ML-hybrid DFT (HSE06) predicts that KAgSBr$_6$ in P312, #149 has an estimated band-gap energy of 2.25 eV.